Surrogate-model predictions

compound  space group  system  functional  remark  result
silicon (Si)  -  interstitial lithium adjacent to interstitial manganese  surrogate HSE06 hybrid DFT  shallow levels aren't counted  (0/+1) thermodynamic transition level above the valence band edge 0.95 eV
cubic boron arsenide  F-43m  interstitial iron adjacent to interstitial manganese  estimated HSE06 hybrid DFT  shallow levels aren't counted  (0/+1) thermodynamic transition level above the valence band edge 1.26 eV
2H-molybdenum(IV) sulfide  -  molybdenum-site silicon adjacent to a sulfur-site vacancy  ML-predicted HSE06 hybrid DFT  -  E_b (Si_Mo⁻¹ + V_S⁻¹ ⇌ (Si_Mo-V_S)⁻², > 0 is attractive) 0.49 eV
magnesia (MgO)  -  magnesium-site titanium adjacent to interstitial nitrogen  ML-predicted HSE06 hybrid DFT  shallow levels aren't counted  (+2/+3) thermodynamic transition level above the valence band edge 1.06 eV
α-SnO  P4/nmm  Ga on Sn's site next to interstitial Cu  ML-HSE06 hybrid DFT  -  E_b (Ga_Sn⁻¹ + Cu_i⁺¹ ⇌ (Ga_Sn-Cu_i)⁰, > 0 is attractive) 0.51 eV
zinc(II) selenide (ZnSe)  -  vacancy-mediated arsenic diffusion on the selenium sublattice, neutral  estimated HSE06 hybrid DFT  -  migration barrier 1.98 eV
IGZO (InGaZnO4)  P2/m  zinc-site silicon adjacent to an oxygen-site vacancy, an ordered alloy  ML-estimated HSE06 hybrid DFT  shallow levels aren't counted  (+2/+4) thermodynamic transition level above the valence band edge 2.24 eV
indium(III) phosphide (InP)  -  phosphorus-site oxygen adjacent to indium-site zirconium  ML-predicted HSE06 hybrid DFT  shallow levels aren't counted  (+1/+2) thermodynamic transition level above the valence band edge 0.78 eV
beta-gallia  C2/m  gallium-site indium adjacent to gallium-site lanthanum  estimated HSE06 hybrid DFT  shallow levels aren't counted  (0/+1) thermodynamic transition level above the valence band edge 0.57 eV
HfZrO4  Pc  Re on Zr's site next to Ti on Zr's site, an ordered alloy  ML-estimated HSE06 hybrid DFT  shallow levels aren't counted  (+1/+2) thermodynamic transition level above the valence band edge 2.83 eV
orthorhombic yttrium trifluoride  Pnma  vacancy-mediated sulfur diffusion on the fluorine sublattice, neutral  ML-r2SCAN meta-GGA  -  migration barrier 1.16 eV
sapphire (aluminium oxide)  -  aluminum-site calcium adjacent to interstitial chlorine  estimated HSE06 hybrid DFT  shallow levels aren't counted  (-1/0) thermodynamic transition level above the valence band edge 3.66 eV